At the ML-r2SCAN+rVV10 with HSE06 band edges level, silica (011̄1) [P3₂21] contacted by TaRu (101) [P4/mmm] (remark: this method failed a lab check) shows a hole barrier of 4.95 eV.
According to ML-r2SCAN+rVV10 with HSE06 band edges, neodymium nitride (100) [Fm3̄m] contacted by tantalum (110) [Im3̄m] (remark: this method failed a lab check; 4f levels left out) has a hole barrier of 0.99 eV.